According to ML-r²SCAN+rVV10, Co(10-10)/SnSe2 monolayer has an unrelaxed work of separation W_sep of 4.91 J m⁻². At the ML-r²SCAN+rVV10 level, orthorhombic Zn4SiN4 in Cmc21 shows a shear modulus G of 83 GPa. At the ML-r²SCAN+rVV10 level, bilayer Nb2NiS6 (remark: this method failed a lab check) shows a work of adhesion of 0.340 J m⁻². According to ML-r²SCAN with hybrid band edges, a-Ti0.6Zn0.4O1.6/GaN (remark: a learned potential made the glass; this method failed a lab check) has a conduction band discontinuity (Ti0.6Zn0.4O1.6 relative to GaN) of 0.93 eV. At the ML-r²SCAN+rVV10 level, non-crystalline (La2O3)0.338(MgO)0.529(Bi2O3)0.132 (remark: a learned potential made the glass) shows a gravimetric density of 6.05 g/cm^3. At the ML-r²SCAN+rVV10 with HSE06 band edges level, Pnma SrH2(100) on F-43m InP(110) shows a valence band offset ΔE_v (positive if lower in InP) of -1.48 eV. According to ML-DFT-r2SCAN, LaPdAgGe2 in I-4m2 has a shear modulus G of 45.7 GPa. At the ML model of the study of adsorption in HSE06+D4 (starting from r²SCAN's structures) level, the (221) surface plane of orthorhombic Zn6Ni in Cmcm shows a HSE06+D4 adsorption energy of chlorine of -1.31 eV. At the ML model of a dielectric-dependent hybrid+SOC level, the interface of β-Al0.75In0.5Ga0.75O3 with β-In0.5Al1.5O3, (−201) orientation, at the in-plane lattice constant of β-Al0.25Ga1.75O3 (remark: this method failed a lab check) shows a valence band offset ΔE_v (positive if lower in β-Al1.5In0.5O3) of 0.36 eV. According to ML-DFT-r2SCAN, trigonal Rb4CaAs in P-3m1 has a shear modulus G of 3.60 GPa. At the ML-DD-RSH-CAM with spin-orbit coupling level, orthorhombic Sr2CaP2 in Pnma shows an estimated E_gap of 2.11 eV. According to ML-DFT-r2SCAN, monoclinic NaSi in C2/c has an optical dielectric constant of 7.66.